# Values estimated by a neural network for materials that may not exist (not simulated directly)

non-crystalline Al–Ge–Sb–Te (8 at.% Al, 4 at.% Ge, 29 at.% Sb and 59 at.% Te); ML-r2SCAN+D3 (remark: a learned potential made the glass); formation energy: -0.07 eV/atom
non-crystalline Ge–As–Se (17 at.% Ge, 17 at.% As and 66 at.% Se); ML-r2SCAN+D3 (remark: a learned potential made the glass); formation energy: -0.10 eV/atom
non-crystalline Si–Te (14 at.% Si and 86 at.% Te); ML-r2SCAN+D3 (remark: a learned potential made the glass); formation energy: 0.08 eV/atom
non-crystalline GaYTaOx (Ga:Y:Ta = 80:17:3); ML-DFT (r2SCAN) (remark: a learned potential made the glass); formation energy: -2.50 eV/atom
non-crystalline Si-Al-Y-Sr-O-N (cation ratio Si:Al:Y:Sr = 62:22:9:7, N/(N+O) = 0.36); ML-DFT (r2SCAN) (remark: a learned potential made the glass); formation energy: -2.34 eV/atom
non-crystalline Si-La-Y-O-N (cation ratio Si:La:Y = 67:17:16, N/(N+O) = 0.3); ML-DFT (r2SCAN) (remark: a learned potential made the glass); formation energy: -2.59 eV/atom
non-crystalline Ge–As–Se (21 at.% Ge, 9 at.% As and 70 at.% Se); ML-r2SCAN+D3 (remark: a learned potential made the glass); formation energy: -0.12 eV/atom
non-crystalline SiTaAlOx (Si:Ta:Al = 61:21:18); ML-DFT (r2SCAN) (remark: a learned potential made the glass); formation energy: -2.94 eV/atom
non-crystalline MgAlOx (Mg:Al = 63:37); ML-DFT (r2SCAN) (remark: a learned potential made the glass); formation energy: -2.91 eV/atom
amorphous Ge53As40Ta7 oxide; ML-DFT (r2SCAN) (remark: a learned potential made the glass); formation energy: -2.10 eV/atom
non-crystalline TiTaOx (Ti:Ta = 71:29); ML-DFT (r2SCAN) (remark: a learned potential made the glass); formation energy: -2.70 eV/atom
amorphous Si52La32Y16 oxide; ML-DFT (r2SCAN) (remark: a learned potential made the glass); formation energy: -3.35 eV/atom
non-crystalline Y–Sb–Te–Se (31 at.% Y, 23 at.% Sb, 17 at.% Te and 29 at.% Se); ML-r2SCAN+D3 (remark: a learned potential made the glass); formation energy: -0.98 eV/atom
non-crystalline Ga–Sb–Te (7 at.% Ga, 17 at.% Sb and 76 at.% Te); ML-r2SCAN+D3 (remark: a learned potential made the glass); formation energy: -0.01 eV/atom
non-crystalline SiYTaAlOx (Si:Y:Ta:Al = 43:24:23:10); ML-DFT (r2SCAN) (remark: a learned potential made the glass); formation energy: -3.15 eV/atom
non-crystalline SrSiOx (Sr:Si = 73:27); ML-DFT (r2SCAN) (remark: a learned potential made the glass); formation energy: -3.12 eV/atom